| Crystal | Symmetry | Functional | Result |
|---|---|---|---|
| tetragonal Nb12CuAl3 | P4/mmm, tetragonal | ML-r2SCAN | states at Fermi level 1.06 per eV per atom |
| trigonal CuRhTeO6 | P-31c, trigonal | ML-r2SCAN | vibrational free energy (100 K) 66.9 meV/atom |